Estimates from a network trained on simulations for real and hypothetical materials

melt-quenched amorphous Si0.78Al0.22O1.375N0.344 / ML-DFT (r2SCAN) (remark: a learned potential made the glass) / static dielectric constant 5.41
amorphous Hf77Co13B10 oxide / ML-DFT (r2SCAN) (remark: a learned potential made the glass) / static dielectric constant 17.5
melt-quenched amorphous 54.2SiO2–28.1TiO2–13.5GeO2–4.2P2O5 (mol%) / ML-DFT (r2SCAN) (remark: a learned potential made the glass) / static dielectric constant 6.26
amorphous Si59Ir21P17Ge3 oxide / ML-DFT (r2SCAN) (remark: a learned potential made the glass) / static dielectric constant 5.16